Estimates for ideal, clean interfaces

## film of Pm-3m ErMg(110) on P63/mmc Ti2GaN(0001)
surrogate r2SCAN+rVV10 results
work of separation W_sep: 3.2 J m⁻²